Learned estimates of DFT results for materials that may not exist (not calculations):

Calculations on SrSc2TiO6 in R3 with ML-r²SCAN shifted to the HSE06 gap yield an index of refraction at 589 nm of 2.09.

Calculations on Cs3TaO2I4 in P1, #1 with ML-r²SCAN+rVV10 shifted to the HSE06 gap yield an index of refraction at 589 nm of 1.89.

With ML-r²SCAN shifted to the HSE06 gap, we obtain for Na$_6$BrCl$_5$ in C2/m an index of refraction at 589 nm of 1.62.

Calculations on Zn$_{11}$Si$_4$O$_{18}$Se in F222 with ML-r²SCAN shifted to the HSE06 gap yield an index of refraction at 589 nm of 1.82.

Calculations on B$_2$O$_3$ in Pna2$_1$ with ML-r²SCAN shifted to the HSE06 gap yield an index of refraction at 589 nm of 1.67.

With ML-r²SCAN+rVV10 shifted to the HSE06 gap, we obtain for LuCl3 in R-3 an index of refraction at 589 nm of 1.79.

Calculations on AlEuNaH$_6$ in F-43m with ML-r²SCAN shifted to the HSE06 gap yield an index of refraction at 589 nm of 2.21.

Calculations on NiMg$_{30}$CuO$_{32}$ in P4/mmm with ML-r²SCAN+U shifted to the HSE06 gap yield an index of refraction at 589 nm of 1.69.

With ML-r²SCAN+rVV10 shifted to the HSE06 gap, we obtain for HfGeS3 in Pnma an index of refraction at 589 nm of 3.09.

Calculations on SnCa$_2$SrTe$_4$ in Cm with ML-r²SCAN shifted to the HSE06 gap yield an index of refraction at 589 nm of 3.60.

Calculations on C$_{32}$H$_{24}$Ta$_2$O$_8$Bi$_2$ in Cc with ML-r²SCAN+rVV10 shifted to the HSE06 gap yield an index of refraction at 589 nm of 1.94.

With ML-r²SCAN+U shifted to the HSE06 gap, we obtain for Ni$_2$SiO$_4$ spinel an index of refraction at 589 nm of 1.93.

With ML-r²SCAN+rVV10 shifted to the HSE06 gap, we obtain for Y$_2$CAt$_2$ in P-3m1 an index of refraction at 589 nm of 2.96.

With ML-r²SCAN shifted to the HSE06 gap + spin-orbit coupling, we obtain for K6Mn2Pb2ICl13 in P21 an index of refraction at 589 nm of 1.85.

Calculations on ZnMgSiO$_4$ in P4$_1$22 with ML-r²SCAN shifted to the HSE06 gap yield an index of refraction at 589 nm of 1.77.

With ML-r²SCAN+U shifted to the HSE06 gap, we obtain for Tl2Sn2MoO6 in C2/m an index of refraction at 589 nm of 2.61.